| crystal | theory | remark | per-atom formation energy [eV atom⁻¹] |
|---|---|---|---|
| amorphous Te<sub>0.5</sub>Se<sub>0.5</sub> | ML-r2SCAN+rVV10 | a learned potential made the glass | 0.1 |
| amorphous Hf<sub>0.52</sub>Sc<sub>0.33</sub>Al<sub>0.15</sub>O<sub>1.76</sub> | ML-r2SCAN+rVV10 | a learned potential made the glass | -3.7 |
| amorphous Zr<sub>0.78</sub>Ga<sub>0.16</sub>Nb<sub>0.06</sub>O<sub>1.95</sub> | ML-r2SCAN+rVV10 | a learned potential made the glass | -3.4 |
| amorphous Al<sub>0.42</sub>Si<sub>0.32</sub>Ge<sub>0.26</sub>O<sub>1.79</sub> | ML-r2SCAN+rVV10 | a learned potential made the glass | -2.7 |